Values estimated by a neural network:

When a hexagonal CdS(10-10)/Si(110) stack is calculated with ML-r²SCAN+rVV10, the shortest nearest-neighbour distance across the interface is 2.2 angstrom.